Output of a DFT surrogate for possibly hypothetical materials (not calculations).

* Pnma BaI<sub>2</sub>(001)/I4/mmm PbF<sub>4</sub>(001) heterostructure: ML-r²SCAN+rVV10 with HSE06 band edges valence band lineup (film measured from the substrate) 3.71 eV
* Fe<sub>7</sub>(AsO<sub>4</sub>)<sub>6</sub> [P-1], at a temperature of 300 K: ML-r²SCAN+U lattice thermal conductivity without isotope scattering 2.87 W/(m·K)
* magnesium selenate [Cmcm], C<sub>O</sub> center: ML-r²SCAN with HSE06 band edges (remark: further charges may be stable) donor level (+/0) above E<sub>v</sub> 3.53 eV
* Ti<sub>3</sub>O<sub>2</sub>(10-11) slab [R-3c]: ML-r2SCAN WF 3.00 eV
* Ga2O(PO4) [P-1]: ML-r2SCAN (remark: without LO-TO splitting) highest Γ-point phonon frequency 1117 cm⁻¹
* interface of PbHf<sub>0.25</sub>Ti<sub>0.75</sub>O<sub>3</sub> with K<sub>0.5</sub>Na<sub>0.5</sub>NbO<sub>3</sub> on KTa<sub>0.5</sub>Sb<sub>0.5</sub>O<sub>3</sub>(001): an ML model of a dielectric-dependent hybrid + spin-orbit coupling (remark: this method failed a lab check) valence band lineup (first layer measured from the second layer) 0.86 eV
* Ba<sub>3</sub>Li<sub>2</sub>ScIO<sub>18</sub>(110) slab [Pnnm]: ML-r2SCAN VBM depth below vacuum 5.03 eV
* ZrTi<sub>2</sub>Cr<sub>4</sub>W<sub>2</sub>O<sub>24</sub> [P2<sub>1</sub>/m]: ML-r²SCANh ε<sub>s</sub> 20.4
* SnBr<sub>4</sub>·5H<sub>2</sub>O(110) slab [C2/c]: ML-r2SCAN specific surface energy 0.12 J m-2
* Al15VGaNi5 [F-43m], (331) surface: ML-RPBE S adsorption energy (RPBE) -1.87 eV
* Na(110)/Zr-terminated SrZrO<sub>3</sub>(010) stack: ML-r²SCAN+rVV10 with HSE06 band edges electron Schottky barrier 0.46 eV
* Sr<sub>29</sub>Ac<sub>2</sub>O<sub>32</sub> [C2/m]: ML-r2SCAN ε<sub>s</sub> 18.7
* ScCu–Si(111) interface, with interfacial Sb: ML-r2SCAN specific interface energy γ<sub>i</sub> -0.36 J m-2
* silver indium oxide [R-3m], F<sub>O</sub> center: ML-r²SCAN with HSE06 band edges (remark: further charges may be stable) acceptor level (0/-) above E<sub>v</sub> 1.90 eV
* AuSn–AlGaN<sub>2</sub>(10-10) interface: ML-r²SCAN with HSE06 band edges (remark: this method failed a lab check) electron Schottky barrier 1.88 eV
* P4<sub>2</sub>/mnm TaO<sub>2</sub>(100)/Fm-3m K<sub>2</sub>S(110): ML-r²SCAN+rVV10 (remark: this method failed a lab check) work of separation per unit area 0.98 J m-2